Approximate values from a learned model for known or invented materials

Crystal & Space group & Functional & Shear modulus [GPa] \\
\hline
TaMoRuPt & Pmmm & ML-r²SCAN & 136 \\
Ca2Y15MgPd18 & Immm, no. 71 & ML-r2SCAN+rVV10 & 31.3 \\
SiSn12Ge2Ir6 & Cmc21 & ML-r²SCAN & 60 \\
Ga10Re10Os3Pt2 & I4/mmm & ML-r²SCAN & 112 \\